Surrogate-model predictions

## cubic zinc sulfide (111)B on CaCd2As2 (0001)
ML-r2SCAN+rVV10 results
W_sep: 0.74 J/m²

## platinum (111) on bismuth oxychloride (001)
ML-r2SCAN+rVV10 results
remark: this method failed a lab check: work of separation
W_sep: 0.54 J/m²

## nickel monoaluminide (110) bonded to X1 oxyorthosilicate-type lanthanum oxyorthosilicate (−101)
ML-r2SCAN+rVV10 results
remark: this method failed a lab check: a work of adhesion's change between two substrates
W_sep: 1.25 J/m²

## Hf2Ge (211) on dicobalt silicide (001)
ML-r2SCAN+rVV10 results
W_sep: 3.9 J/m²

## Mo3Ge (100) on strontium carbonate (101)
ML-r2SCAN+rVV10 results
remark: this method failed a lab check: work of separation
W_sep: 1.04 J/m²

## Im-3m Nb(110) on Im-3m Mo(111)
ML-r2SCAN+rVV10 results
W_sep: 4.44 J/m²

## VTc (110) on Hf3AlN (001)
ML-r2SCAN+rVV10 results
W_sep: 4.28 J/m²

## I-42d ZnSiAs2(110) on P21/c Ca3WO6(010)
ML-r2SCAN+rVV10 results
W_sep: 1.38 J/m²